Machine-learning estimates, not calculations

Ag on Si's site next to interstitial F in 4H-SiC was studied in estimated HSE06, where its binding energy of the complex formed via Ag_Si(0) + F_i(-1) → Ag_Si–F_i(-1) equals 1.25 eV.

A complex of Zn at a W site and interstitial F in bulk 2H-WS2 was studied in ML-predicted HSE06, where its energy released by the reaction Zn_W(0) + F_i(-1) + h⁺ → Zn_W–F_i(0) equals 0.52 eV.

Interstitial Ni as a nearest neighbour of one Sn atom in place of a host Ga atom in β-Ga2O3 was studied in ML-estimated HSE06, where its complex binding energy, Sn_Ga(+1) + Ni_i(+2) → Sn_Ga–Ni_i(+3) equals -0.97 eV.

Within estimated HSE06, a vacant Si site and B substituting for Si side by side in α-quartz SiO2 is found to have a fixed-charge binding energy (q = 0) of 1.58 eV.